junction between In$_{0.3125}$Ga$_{0.6875}$As$_{0.875}$P$_{0.125}$ and Al$_{0.5}$In$_{0.5}$As on a (001) InP substrate / ML-HSE06+SOC (remark: this method failed a lab check) / conduction band offset (In$_{0.5}$Al$_{0.5}$As relative to In$_{0.3125}$Ga$_{0.6875}$As$_{0.875}$P$_{0.125}$): 0.43 eV
junction between Al$_{0.125}$In$_{0.875}$P and ZnTe$_{0.375}$Se$_{0.625}$ on a (001) InP substrate / ML-HSE06+SOC (remark: this method failed a lab check) / conduction band offset (ZnSe$_{0.625}$Te$_{0.375}$ relative to In$_{0.875}$Al$_{0.125}$P): 0.32 eV